Surrogate-model predictions

## beta-silicon carbide, boron–platinum defect pair (B_C–Pt_C)
ML-predicted DFT-HSE06 results
remark: shallow levels aren't counted
transition level above valence band (+3/+2): 0.39 eV

## disilicon dinitride oxide (Si₂N₂O) (space group Cmc2₁), potassium–fluorine defect pair (K_Si–Fᵢ)
estimated DFT-HSE06 results
remark: shallow levels aren't counted
transition level above valence band (-3/-4): 3.85 eV

## HfSiO4 (space group I41/amd), B on Hf's site next to Nb on Hf's site
ML-estimated DFT-HSE06 results
remark: shallow levels aren't counted
transition level above valence band (+1/0): 0.69 eV

## theta-Al2O3 (space group C2/m), Ga on Al's site next to interstitial Co
ML-estimated DFT-HSE06 results
remark: shallow levels aren't counted
transition level above valence band (+2/+1): 2.37 eV

## o-hafnium oxide (space group Pca2₁), lutetium–nickel defect pair (Lu_Hf–Ni_Hf)
ML-estimated DFT-HSE06 results
remark: shallow levels aren't counted
transition level above valence band (-1/-2): 1.8 eV

## monoclinic zirconia (space group P2₁/c), silicon–silicon defect pair (Si_O–Si_Zr)
ML-predicted DFT-HSE06 results
remark: shallow levels aren't counted
transition level above valence band (0/-2): 3.53 eV

## aluminum nitride (AlN), iron–oxygen defect pair (Fe_Al–O_N)
estimated DFT-HSE06 results
remark: shallow levels aren't counted
transition level above valence band (+1/0): 2.34 eV

## alpha-quartz silica (space group P3₂21), calcium–tin defect pair (Ca_Si–Sn_Si)
surrogate DFT-HSE06 results
remark: shallow levels aren't counted
transition level above valence band (+2/+1): 0.21 eV

## A-lanthanum oxide, scandium–tantalum defect pair (Sc_La–Ta_La)
ML-estimated DFT-HSE06 results
remark: shallow levels aren't counted
transition level above valence band (0/-1): 4.92 eV

## beta-Si3N4 (space group P63/m), O on N's site next to Sc on Si's site
ML-estimated DFT-HSE06 results
remark: shallow levels aren't counted
transition level above valence band (-2/-4): 5.72 eV

## tungstenite (tungsten disulfide) (space group P6₃/mmc), calcium–zirconium defect pair (Ca_W–Zr_W)
surrogate DFT-HSE06 results
remark: shallow levels aren't counted
transition level above valence band (0/-1): 0.21 eV

## cubic diamond (carbon), oxygen–manganese defect pair (O_C–Mnᵢ)
ML-estimated DFT-HSE06 results
remark: shallow levels aren't counted
transition level above valence band (+1/0): 2.94 eV

## zircon-type ZrSiO₄, phosphorus–beryllium defect pair (P_Si–Beᵢ)
estimated DFT-HSE06 results
remark: shallow levels aren't counted
transition level above valence band (+3/+1): 4.06 eV

## diamond cubic Si (space group Fd-3m), As on Si's site next to interstitial Cr
ML-estimated DFT-HSE06 results
remark: shallow levels aren't counted
transition level above valence band (+2/+1): 0.61 eV

## rhombohedral LaAlO3 (space group R-3c), N on O's site next to Si on O's site
ML-estimated DFT-HSE06 results
remark: shallow levels aren't counted
transition level above valence band (+3/+1): 2.69 eV

## gallium phosphide (GaP), sulfur–antimony defect pair (S_P–Sb_Ga)
surrogate DFT-HSE06 results
remark: shallow levels aren't counted
transition level above valence band (+3/+1): 0.45 eV